Read every value below as a machine-learned estimate of what the stated method would give, not as a calculation or measurement. Some random noise has been added.

For the pairing energy (neutral defects, positive means attraction) for a substitutional phosphorus impurity at the oxygen site neighboring a substitutional sulfur impurity at the oxygen site (P_O–S_O) in tetragonal SnO, the ML-estimated HSE value is 0.2 eV.
With ML-estimated HSE, the pairing energy (energy released on pairing) for neutral defects for the Pd–C complex (Pdᵢ–C_O) in bixbyite indium oxide (Ia3̄, cubic) is about 2.45 eV.
For an overlayer of Bi(0001) on MgB-terminated aluminium diboride-type MgB<sub>2</sub>(10-14) with boron at 4.9 atoms per nm² at the buried interface (remark: this method has passed no lab check, and failed one on pairs that react), we find the ML-estimated r²SCAN+rVV10 relaxed work of adhesion to be 0.6 J/m².
For a system consisting of one cobalt atom in an interstitial position added to a monovacancy with two Mg substituted in its first shell in diamond cubic silicon, the ML-estimated HSE trapping energy (energy released when the neutral cluster binds one more neutral interstitial) is about 2.4 eV.
As for the Te_O-Crᵢ associate in bromellite (BeO), the E_bind for neutral pair from neutral constituents (positive if bound) with ML-estimated HSE comes out at 0.5 eV.
The ML-estimated HSE pair binding strength (energy by which the neutral pair lies below its separate neutral constituents) for lanthanum substituting for W immediately neighbouring one tantalum atom in place of a host W atom in ML WS<sub>2</sub> is -0.01 eV.
The predicted binding energy (positive if they attract) (between neutral defects) for the complex formed by manganese on the molybdenum site and zinc on the molybdenum site in 2H-MoS2, using ML-estimated HSE, is about 0.38 eV.
The table lists the ML-estimated r²SCAN segregation energy (final minus initial energy as the dopant leaves the semiconductor interior for the best interface site) for the Zr<sub>2</sub>Si/Si(111) interface with the Te_Si substitutional defect (remark: an idealized interface) as about -1.3 eV.
The ML-estimated HSE value of the binding energy (positive if they attract) (between neutral defects) for a Pd substitutional on Si adjacent to a P substitutional on Ge in zinc-blende SiGe (ordered alloy) is about 2.4 eV.
Method: ML-estimated HSE; property: total binding energy (energy released on assembling the neutral cluster from isolated neutral defects); structure: a vacant site bordered by two Ge and one Zn in substitutional positions in diamond cubic Si; value: 2.96 eV.
Here the binding energy E_b (isolated defects minus complex) for neutral defects for the (Sn_Si + Pd_Ge) complex in zinc-blende SiGe (modeled as an ordered alloy) is given by ML-estimated HSE as about 0.28 eV.
At the ML-estimated r²SCAN level, the relaxed interfacial work of separation for the Pd(001)/TaN-terminated TaN(10-11) (tungsten carbide type) boundary decorated with 1.0e15 atoms/cm² of chlorine (remark: not checked against measurements) is 0.4 J/m².
If ML-estimated HSE is used for the $\mathrm{Se_{O}}$–$\mathrm{Cl_{i}}$ complex in zircon-type HfSiO$_{4}$, the resulting binding energy (positive if they attract) (between neutral defects) is about 1.61 eV.
Note on Ti_i–Si_As in cubic boron arsenide (F-43m): binding energy (positive if they attract) (between neutral defects) with ML-estimated HSE is 2.20 eV.
Property: dopant segregation energy (positive if the dopant prefers the semiconductor interior to every interface site); system: the VSi<sub>2</sub>/Ge(110) interface with one tantalum atom in an interstitial position (remark: an idealized interface); ML-estimated r²SCAN value: -4.28 eV.
Within the ML-estimated HSE approximation, the complex binding energy (isolated defects minus complex) for neutral defects for a substitutional Ni impurity at the Ga site next to interstitial Cu in wurtzite gallium mononitride takes the value 2.6 eV.
When the Pb(001)/MnP-type NiSi(011) boundary decorated with sulfur at a dose of 2.5e14 cm^-2 (remark: not checked against measurements) is treated with ML-estimated r²SCAN, the impurity-modified work of separation is about 0.7 J/m².
With the ML-estimated r²SCAN functional, the dopant segregation energy for a single palladium interstitial located at the Si(001)/MoN boundary (remark: an idealized interface) works out to -1.58 eV.
